{"formula": "Fr3Cs3Fe2H12", "sg": "P1", "xc": "ML-HSE06 hybrid DFT", "predicted band gap Eg [eV]": 2.98}
{"formula": "Cs3AgGa2As2", "sg": "I-4m2, #119", "xc": "ML-HSE06 hybrid DFT", "predicted band gap Eg [eV]": 0.93}
{"formula": "Sr6Tb2Sc3As2I3O17", "sg": "P21/m", "xc": "ML-HSE06 hybrid DFT", "remark": "4f levels left out", "predicted band gap Eg [eV]": 3.36}
{"formula": "LiRhBr4", "sg": "P2/m", "xc": "ML-HSE06 hybrid DFT", "predicted band gap Eg [eV]": 2.22}